These calculated values have been blurred a little, so none is exact

1. ordered Hf$_{0.5}$Zr$_{0.5}$O$_2$ [Pc, #7], Ta$_\text{Hf}$-Al$_\text{Hf}$ complex, an ordered alloy: approximate HSE complex binding energy for Al$_\text{Hf}$′ + Ta$_\text{Hf}^{×}$ -> (Al$_\text{Hf}$–Ta$_\text{Hf}$)′ (> 0 is attractive) -0.04 eV
2. polar orthorhombic hafnium dioxide [Pca2$_1$, #29], V$_\text{O}$-Al$_\text{Hf}$ complex: approximate HSE complex binding energy for Al$_\text{Hf}$′ + V$_\text{O}^{×}$ -> (Al$_\text{Hf}$–V$_\text{O}$)′ (> 0 is attractive) 0.44 eV
3. 4H-silicon carbide, V$_\text{Si}$-Al$_\text{Si}$ complex: approximate HSE (remark: Al_Si–v_Si can rearrange into a lower defect; v_Si can rearrange into a lower defect) complex binding energy for Al$_\text{Si}$′ + V$_\text{Si}$′ -> (Al$_\text{Si}$–V$_\text{Si}$)′′ (> 0 is attractive) -0.57 eV
4. monoclinic gallia, H$_\text{i}$-Mg$_\text{Ga}$ complex: approximate HSE complex binding energy for neutral pair from neutral constituents (> 0 is attractive) 3.61 eV
5. hexagonal lanthanum(III) oxide [P$\bar{3}$m1, #164], O$_\text{i}$-H$_\text{i}$ complex: approximate HSE (remark: the host may rearrange around H_i–O_i(-3); H_i–O_i(-3) may not be converged) complex binding energy for Fermi energy at the conduction band edge (> 0 is attractive) 0.87 eV
6. silicon-I, Si$_\text{i}$-Ge$_\text{Si}$ complex: approximate HSE complex binding energy for Ge$_\text{Si}^{×}$ + Si$_\text{i}^{×}$ -> (Ge$_\text{Si}$–Si$_\text{i}$)$^{×}$ (> 0 is attractive) 0.09 eV
7. wurtzite ZnO [P63mc], Li on Zn's site next to Na on Zn's site: approximate HSE (remark: Li_Zn probably holds its hole too weakly here; a level of Na_Zn may be missing) complex binding energy for Fermi energy at mid-gap (> 0 is attractive) -0.61 eV
8. alpha-gallium(III) nitride, Sc$_\text{Ga}$-S$_\text{N}$ complex: approximate HSE complex binding energy for S$_\text{N}^{•}$ + Sc$_\text{Ga}^{×}$ -> (S$_\text{N}$–Sc$_\text{Ga}$)$^{•}$ (> 0 is attractive) 0.2 eV
9. β-Si3N4 [P63/m], Al on Si's site next to Ti on Si's site: approximate HSE complex binding energy for neutral pair from neutral constituents (> 0 is attractive) -0.27 eV
10. cubic yttrium(III) oxide [Ia$\bar{3}$, #206], H$_\text{i}$-N$_\text{O}$ complex: approximate HSE complex binding energy for N$_\text{O}^{•••}$ + H$_\text{i}^{•}$ -> (N$_\text{O}$–H$_\text{i}$)$^{••••}$ (> 0 is attractive) -0.7 eV
11. baddeleyite (zirconium oxide), Ti$_\text{Zr}$-Mg$_\text{Zr}$ complex: approximate HSE complex binding energy for Mg$_\text{Zr}$′′ + Ti$_\text{Zr}$′ -> (Mg$_\text{Zr}$–Ti$_\text{Zr}$)′′′ (> 0 is attractive) -0.22 eV
12. alpha-aluminium oxide, La$_\text{Al}$-Ga$_\text{Al}$ complex: approximate HSE complex binding energy for Ga$_\text{Al}^{×}$ + La$_\text{Al}^{•}$ -> (Ga$_\text{Al}$–La$_\text{Al}$)$^{•}$ (> 0 is attractive) 0.39 eV
13. IGZO (InGaZnO$_4$) [P2/m, #10], W$_\text{In}$-Sn$_\text{In}$ complex, an ordered alloy: approximate HSE complex binding energy for Sn$_\text{In}^{•}$ + W$_\text{In}^{•}$ -> (Sn$_\text{In}$–W$_\text{In}$)$^{••}$ (> 0 is attractive) -0.49 eV
14. wurtzite aluminum nitride [P6$_3$mc, #186], Zr$_\text{Al}$-Zr$_\text{Al}$ complex: approximate HSE complex binding energy for neutral pair from neutral constituents (> 0 is attractive) 0.83 eV
15. alpha-quartz SiO2 [P3221], C on Si's site next to interstitial K: approximate HSE complex binding energy for Fermi energy at mid-gap (> 0 is attractive) 0.1 eV
16. antiferrodistortive strontium titanium oxide, Nb$_\text{Ti}$-Mg$_\text{Ti}$ complex: approximate HSE (remark: sensitive to the host's soft mode; the perfect host can distort, which the reference lacks) complex binding energy for Fermi energy at mid-gap (> 0 is attractive) 0.27 eV